Estimated by a model fitted to DFT

According to estimated HSE06 hybrid DFT, a defect pair of lithium substituting for tin and an interstitial hydrogen atom (Li_Sn–H_i) in alpha-OSn has a pair binding energy (positive = bound) for Li_Sn′ + H_i^{•} → (Li_Sn-H_i)^{×} of 0.71 eV.

At the ML-HSE06 hybrid DFT level, Mg on Ga's site next to interstitial N in beta-Ga2O3 [C2/m] shows a pair binding energy (positive = bound) for Mg_Ga^{×} + N_i^{••} → (Mg_Ga-N_i)^{••} of 0.92 eV.